ML-BEEF-vdW, on RPBE's structures predicts that the (211) surface of B2NbTi (Amm2) has an E_ads(C) from BEEF-vdW of 0.81 eV. ML-r2SCAN+rVV10 with HSE06 band edges predicts that monolayer Bi2Se3 on Mg(10-10) (remark: this method failed a lab check) has a Schottky barrier to the conduction band of -0.87 eV. ML-hybrid DFT (HSE06) predicts that Sr10Sn5Ir3Br15 (Pmmm) has an estimated band-gap energy of 0.52 eV. ML-r2SCAN+U gives the (10-14) surface of chromium sesquioxide (Cr2O3) (R-3c) an IP of 5.47 eV. ML-r2SCAN+rVV10 predicts that the (100) surface of Cu2Hg4Te3Se3 (P4mm) has a surface formation energy of 0.36 J m⁻². ML-r2SCAN+rVV10 predicts that K3SbSe3Te (R3c) has a shear modulus of 7.3 GPa. ML-r2SCAN+U predicts that Hf2MnO6Sr (P4_2mc) (remark: without LO-TO splitting) has a highest phonon wavenumber at q = 0 (without LO–TO splitting) of 783 cm⁻¹. ML-r2SCAN+rVV10 predicts that BSbSe4Sn (P2_1) (remark: without LO-TO splitting) has a highest phonon wavenumber at q = 0 (without LO–TO splitting) of 794 cm⁻¹.